Estimates, from a fitted model

Columns: ML-estimated E_g [eV]; ML-estimated melting point [K]; ML-estimated static dielectric constant
La3BTeO9 = 4.03 1840 15.3
LaTa0.85W0.15O4 = 4.03 2056 32.2
KDyGeSe4 = 2.20 1174 11.5
Ir6Al32S21 = 1.83 1617 15.5
Pb0.4Ba0.018Ca0.282Sr0.3MoO4 = 3.50 1448 14.1
Cs2NaMoCl6 = 3.23 893 6.0
Sr5(Ga2S5)2 = 3.10 1385 10.7
Ge0.6InSi0.4 = 0.53 599 27.4
Na2Hf2O5 = 5.13 1999 16.7
Ag2CeMo3O12 = 2.48 1148 14.1
Eu2Ti2Tl2SeO10 = 2.55 1375 24.2
Bi2Fe3.96Co0.04O9 = 2.04 1430 17.9
Ca0.85Sr0.15AgAs = 0.52 1505 20.5
Ba2As0.62Sb1.38S5 = 1.80 1141 19.1
AlTe = 2.08 1198 10.0
YZn2BS5 = 3.02 1316 12.0
La6Ga12Ru8I9Br6 = 1.16 1179 13.7
Ba4Mn3Se9Cl2 [P6_3] = 1.39 1289 12.6
Cu0.14Ag0.86InTe2 = 0.96 1001 11.4
Na2MnMoS6 = 1.64 893 9.6
SrTa2As2O11 = 3.81 1611 22.1
tribarium diarsenide = 0.85 1597 23.3
Fe20Te12Hg4O63 = 2.26 1272 17.9
TlO0.1S1.9 = 1.89 640 22.1
Ba0.74Ca0.26Al4Se7 = 3.36 1417 11.8
Cs4HgCl6 = 4.35 738 6.9
NaTa3Al4O12 = 3.12 1888 14.2
Li0.69GaAg0.31O2 = 3.70 1466 10.3
Zn18Fe2Se15Cl10 = 2.46 1107 8.8
ZrS1.4Se0.6 = 1.51 1561 30.7
LaBiTeSO [P4/nmm] = 0.39 1382 63
Lu0.4Dy0.6VO4 = 3.63 1997 11.1